# Machine-learning estimates

| compound | symmetry | system | functional | remark | result |
|---|---|---|---|---|---|
| monoclinic CsRb2YF6 (010) surface | C2/m, no. 12 | - | ML-r2SCAN | - | surface energy per unit area 0.24 J/m2 |
| In0.5625Al0.4375As0.875P0.125–InAlAs (In fraction 0.5) heterointerface, strained to GaSb (001) | - | - | ML-HSE06+SOC | this method failed a lab check | CBO (In0.5Al0.5As relative to In0.5625Al0.4375As0.875P0.125) 0.04 eV |
| Cu3Au(111) on Sr-terminated SrMoO3(001) (cubic perovskite type) | - | - | ML-r2SCAN+rVV10 | this method failed a lab check | ideal work of separation (W_sep) 1.30 J/m2 |
| VInAg3Ir2SeS6 | Cc | - | ML-HSE06 | - | predicted energy gap 1.10 eV |
| rhombohedral Bi2Mg7 (01-18) surface | R-3m, no. 166 | - | ML-r2SCAN | - | surface energy per unit area 0.50 J/m2 |
| YErZn2S3O2 | C2/m | at 300 K | ML-r2SCAN | - | monoisotopic lattice thermal conductivity 5.7 W/(m·K) |
| a-Hf25Zr6.8Si2.4O60.5N5.3 | - | - | ML-r2SCAN | a learned potential made the glass | static dielectric constant ε0 19.8 |
| tetragonal Sr2MnNi4Te3 | P-4m2, no. 115 | - | ML-r2SCAN | - | Drude plasma frequency 2.35 eV |
| Pt9Mo8Sb2 | P-1 | (12-2) surface | ML-r2SCAN | - | work function Φ 4.81 eV |
| trigonal Cs3KFeCrO8 | P3m1, no. 156 | - | ML-r2SCAN+U | - | bulk elastic modulus 27.1 GPa |
| NaSbO3/LaAlO3 on PbZr0.5Ge0.5O3(001) | - | - | an ML model of a dielectric-dependent hybrid+SOC | this method failed a lab check | CBO (LaAlO3 relative to NaSbO3) 2.91 eV |
| rhombohedral Y8P3NTe4 | R-3m, no. 166 | - | ML-r2SCAN | - | Drude plasma frequency 2.97 eV |